Rough figures, taken from calculations and perturbed at random

quartz (silica) (P3_221), (F_O + Al_Si) complex by approximate HSE06 → binding energy for (Al_Si-F_O)⁰ from Al_Si⁻ + F_O⁺ (energy cost of separating the pair) 2.05 eV
ferroelectric orthorhombic hafnia, (Zr_Hf + Sr_Hf) complex by approximate HSE06 → binding energy for (Sr_Hf-Zr_Hf)⁰ from Sr_Hf⁰ + Zr_Hf⁰ (energy cost of separating the pair) 0.12 eV
monoclinic zirconium dioxide, (Nb_Zr + C_O) complex by approximate HSE06 → binding energy for (C_O-Nb_Zr)³⁺ from C_O²⁺ + Nb_Zr⁺ (energy cost of separating the pair) 0.68 eV
wurtzite GaN (P63mc), C on N's site next to interstitial Li by approximate HSE06 → binding energy for (C_N-Li_i)⁰ from C_N⁻ + Li_i⁺ (energy cost of separating the pair) 0.37 eV
4H-SiC (P63mc), Al on Si's site next to Si on C's site by approximate HSE06 → binding energy for (Al_Si-Si_C)⁰ from Al_Si⁻ + Si_C⁺ (energy cost of separating the pair) 0.7 eV
c-silicon, (Va_Si + Bi_Si) complex by approximate HSE06 → binding energy for (Bi_Si-Va_Si)⁰ from Bi_Si⁺ + Va_Si⁻ (energy cost of separating the pair) 1.56 eV
IGZO (P2/m), (Va_Ga + Sn_Ga) complex, an ordered alloy by approximate HSE06 (remark: the host may rearrange around v_Ga(0); v_Ga can rearrange into a lower defect) → binding energy for neutral defects (energy cost of separating the pair) 2.23 eV